Task: estimate the ML-r²SCAN result for Mo2B on β-Ga2O3(-201).
Answer: interface energy 1.62 J/m²

Q: What does ML-r2SCAN+rVV10 with HSE06 band edges give for V (110) on top of PbF₂ (111) (fluorite structure)?
A: The electron barrier is 2.16 eV.

Q: What does ML-r2SCAN+U give for V₂MoO₆ [C2/m, #12]?
A: The mean electron mass is 2.61 electron masses.

Task: estimate the ML-r2SCAN+rVV10 with HSE06 band edges result for 1L-α-In₂Se₃ (tetrahedral In down) supported on Sn (101) (remark: this method failed a lab check).
Answer: electron barrier 0.32 eV

Q: What does ML-r2SCAN+rVV10 with HSE06 band edges give for MgPd (110) on PbSe (110) (remark: this method failed a lab check)?
A: The electron barrier is -0.30 eV.

Q: What does ML-r²SCAN give for SrSi₂P₂ [R3̄m, #166] (remark: without LO-TO splitting)?
A: The top optical phonon is 442 cm⁻¹.

Q: What does ML-r2SCAN+rVV10 give for ZrMo₂ (111) on Mg (0001) (remark: this method failed a lab check)?
A: The work of separation is 3.17 J/m².

Task: estimate the ML-r2SCAN+rVV10 with HSE06 band edges result for Ce (001) on top of Zr-terminated CaZrO₃ (010) (orthorhombic perovskite structure).
Answer: electron barrier 1.04 eV

Task: estimate the ML-r²SCAN result for Ac₃GeN [Pm3̄m, #221].
Answer: bulk modulus 65 GPa

Q: What does ML-r²SCAN give for the amorphous SiO₂/HfO₂ interface with 10.9×10¹⁴ polonium atoms per cm² added as an oxide layer (remark: a learned potential made the glass; this method failed a lab check; the HfO2 is largely crystalline)?
A: The threshold shift is -0.844 V.

Task: estimate the ML-r2SCAN+rVV10 result for VN (100) on Ir (111) (remark: this method failed a lab check).
Answer: work of separation 2.88 J/m²

Q: What does ML-r2SCAN+rVV10 give for Rb13Sb3Te12S4 [P21] (at 300 K)?
A: The isotopically pure lattice thermal conductivity is 0.268 W/(m K).

Task: estimate the ML-HSE06+SOC result for an In₀.₅Al₀.₀₆₂₅Ga₀.₄₃₇₅As/In₀.₀₆₂₅Ga₀.₉₃₇₅As₀.₇₅P₀.₂₅ heterostructure, coherently strained to (001)-oriented GaAs (remark: this method failed a lab check).
Answer: hole barrier from the first layer into the second 0.23 eV

Task: estimate the ML-r²SCAN result for Zn₅Fe₂Pd₄O₁₂ [R3̄m, #166].
Answer: estimated band gap 0.07 eV

Q: What does ML-r2SCAN+rVV10 give for K₂HfBr₂Cl₄ [C2/m, #12]?
A: The mean electron mass is 2.14 electron masses.

Task: estimate the ML-r²SCAN result for an isolated V impurity in W [Im3̄m, #229].
Answer: heat of solution from its element -0.37 eV